Estimated by a model fitted to DFT

Formula; Method; Ideal work of separation [J/m^2]
C2/m BaBiO3(10-1) on F-43m TiPtSn(110); ML-r2SCAN+rVV10; 3.1
film of CsH(110) on Sr2Ta2O7(010); ML-r2SCAN+rVV10; 0.6